Output of a DFT surrogate for real and hypothetical materials (not first-principles results):

When RhP in Pnma, No. 62 is calculated with ML-r2SCAN meta-GGA, the vibrational free energy at 100 K is 40 meV/atom. We ran ML-r2SCAN meta-GGA on MgHgCd2S4 in I-42m, No. 121 and found that its vibrational free energy at 100 K is 28 meV/atom. We ran ML-r²SCAN+U on Y2V2O7 in P-1 and found that its vibrational free energy at 100 K is 65 meV/atom. When Ba2SnSe2SF2 in P-1 is calculated with ML-r2SCAN meta-GGA, the vibrational free energy at 100 K is 23 meV/atom. When CsRbHgF6 in P3m1, No. 156 is calculated with ML-r2SCAN meta-GGA, the vibrational free energy at 100 K is 27 meV/atom. We ran ML-r2SCAN meta-GGA on NiAsP in Pmn21, No. 31 and found that its vibrational free energy at 100 K is 43 meV/atom. We ran ML-r2SCAN meta-GGA on Gd2GeO5 in C2/c, No. 15 and found that its vibrational free energy at 100 K is 60 meV/atom. We ran ML-r2SCAN meta-GGA on Ac3Y3P7RuO29 in I-4m2, No. 119 and found that its vibrational free energy at 100 K is 85 meV/atom. When Ba9Sr3Y4I12O12 in P63, No. 173 is calculated with ML-r2SCAN meta-GGA, the vibrational free energy at 100 K is 24 meV/atom. We ran ML-r²SCAN+rVV10 on C10H12S3 in R3m, No. 160 and found that its vibrational free energy at 100 K is 204 meV/atom. When ZnPdF6 in R-3, No. 148 is calculated with ML-r2SCAN meta-GGA, the vibrational free energy at 100 K is 54 meV/atom. We ran ML-r²SCAN+rVV10 on ScGeTe3 in P-31m, No. 162 and found that its vibrational free energy at 100 K is 17 meV/atom. When Na2Ba2TeO2S4 in P-1, No. 2 is calculated with ML-r2SCAN meta-GGA, the vibrational free energy at 100 K is 32 meV/atom. We ran ML-r²SCAN+U on GdV(AsO4)2 in C2, No. 5 and found that its vibrational free energy at 100 K is 73 meV/atom. When ScPtBi in F-43m, No. 216 is calculated with ML-r2SCAN meta-GGA, the vibrational free energy at 100 K is 19 meV/atom. We ran ML-r2SCAN meta-GGA on LaPtAl2 in Cmcm, No. 63 and found that its vibrational free energy at 100 K is 27 meV/atom. We ran ML-r²SCAN+rVV10 on NbOBr3 in P-421m and found that its vibrational free energy at 100 K is 30 meV/atom. When La2Cr2O7 in P4/n, No. 85 is calculated with ML-r²SCAN+U, the vibrational free energy at 100 K is 61 meV/atom. We ran ML-r²SCAN+U on Rb2GdBr6 in Fm-3m, No. 225 and found that its vibrational free energy at 100 K is 0 meV/atom. When NaInMo2O8 in C2/c is calculated with ML-r2SCAN meta-GGA, the vibrational free energy at 100 K is 68 meV/atom. We ran ML-r2SCAN meta-GGA on CsYbSe2 in R-3m, No. 166 and found that its vibrational free energy at 100 K is 10 meV/atom. When CuRhO2 in R-3m, No. 166 is calculated with ML-r2SCAN meta-GGA, the vibrational free energy at 100 K is 67 meV/atom. We ran ML-r²SCAN+U on MnAl4O7 in Cmcm, No. 63 and found that its vibrational free energy at 100 K is 86 meV/atom. When AgAlS2 in Pna21, No. 33 is calculated with ML-r2SCAN meta-GGA, the vibrational free energy at 100 K is 37 meV/atom.